Approximate values from a learned model for possibly hypothetical materials (not first-principles results).

Calculations on the (121) surface plane of orthorhombic CaSnS3 (space group Pnma, orthorhombic) with ML-r²SCAN+rVV10 yield an ionization potential of 6.19 eV.
With ML-r²SCAN+rVV10, we obtain for the (141) surface plane of orthorhombic Mg2ZnTe3 (space group Imm2, orthorhombic) an ionization potential of 5.88 eV.
Calculations on the (001) surface of SrGa2B2O7 (space group Cmcm) with ML-DFT (r2SCAN) yield an ionization potential of 5.69 eV.
Calculations on the (10-10) surface plane of hexagonal NaInS2 (space group P63/mmc, hexagonal) with ML-r²SCAN+rVV10 yield an ionization potential of 5.73 eV.
With ML-DFT (r2SCAN), we obtain for the (110) surface plane of monoclinic Sc2IrO6 (space group C2, monoclinic) an ionization potential of 6.53 eV.
Calculations on the (110) surface of Li2AgSb (space group Cmcm) with ML-r²SCAN+rVV10 yield an ionization potential of 3.74 eV.
Calculations on the (113) surface plane of monoclinic AgAu2Sc2YO6 (space group C2/m, monoclinic) with ML-DFT (r2SCAN) yield an ionization potential of 5.19 eV.
Calculations on the (201) surface of Li2Ba2US5 (space group C2/m) with ML-DFT (r2SCAN) yield an ionization potential of 3.80 eV.
With ML-DFT (r2SCAN), we obtain for the (001) surface plane of tetragonal AsCuTh2N2Te2 (space group P-4m2, tetragonal) an ionization potential of 5.32 eV.
With ML-DFT (r2SCAN), we obtain for the (100) surface plane of orthorhombic ZrTaN3 (space group Pnma, orthorhombic) an ionization potential of 5.79 eV.
With ML-DFT-PBEsol, we obtain for the (110) surface plane of monoclinic Na4Ti5O12 (space group Cm, monoclinic) an ionization potential of 5.92 eV.
Calculations on the (0001) surface plane of hexagonal CaBr2 (space group P63/mmc, hexagonal) with ML-r²SCAN+D4 yield an ionization potential of 7.61 eV.
With ML-DFT (r2SCAN), we obtain for the (110) surface of K2PtAs2 (space group Cmcm) an ionization potential of 1.99 eV.
Calculations on the (001) surface plane of monoclinic RbTaO3 (space group C2/m, monoclinic) with ML-DFT (r2SCAN) yield an ionization potential of 4.41 eV.
Calculations on the (0001) surface plane of trigonal Ra2SrSe3 (space group P-3m1, trigonal) with ML-r²SCAN+rVV10 yield an ionization potential of 3.69 eV.
With ML-r²SCAN+rVV10, we obtain for the (102) surface plane of tetragonal MgSc2GeN4 (space group I-42m, tetragonal) an ionization potential of 4.32 eV.
With ML-DFT (r2SCAN), we obtain for the (210) surface plane of orthorhombic TlGdTi2O6 (space group Pmc21, orthorhombic) an ionization potential of 5.82 eV.
With ML-DFT (r2SCAN), we obtain for the (11-20) surface plane of rhombohedral ZnAlSbSe (space group R3m, rhombohedral) an ionization potential of 5.21 eV.
With ML-DFT (r2SCAN), we obtain for the (21-1) surface of AlNb2O6 (space group P21/c) an ionization potential of 4.86 eV.
Calculations on the (111) surface plane of cubic La2Hf2O7 (space group Fd-3m, cubic) with ML-DFT (r2SCAN) yield an ionization potential of 5.64 eV.
With ML-r²SCAN+U, we obtain for the (110) surface plane of triclinic CoMnAl2O6 (space group P-1, triclinic) an ionization potential of 6.13 eV.
With ML-DFT (r2SCAN), we obtain for the (101) surface plane of orthorhombic CsMgBi (space group Pnma, orthorhombic) an ionization potential of 2.24 eV.
With ML-DFT (r2SCAN), we obtain for the (0001) surface of Sn2TiO6 (space group P-31m) an ionization potential of 8.36 eV.
Calculations on the (1-10) surface plane of triclinic CdInGaTeSe3 (space group P1, triclinic) with ML-r²SCAN+rVV10 yield an ionization potential of 5.76 eV.